Formula; Functional; Remark; Effective work function (EWF) [eV]
Au3Nb on amorphous HfSiO4; ML-r2SCAN; "a learned potential made the glass; this method failed a lab check"; 4.74
crystalline Ti₃Zn on an a-SiO₂ substrate; ML-r2SCAN; "a learned potential made the glass; this method failed a lab check"; 3.79
OsTi on an a-ZrO₂ substrate, with 4.5 interfacial O atoms per nm²; ML-r2SCAN; "a learned potential made the glass; this method failed a lab check"; 3.91
SbTa on an a-HfO₂ substrate, with 4.5 interfacial O atoms per nm²; ML-r2SCAN; "a learned potential made the glass; this method failed a lab check"; 4.63